ML-r2SCAN+rVV10 gives Ca3PbSe2O2 (P4/mmm) a shear modulus of 37 GPa.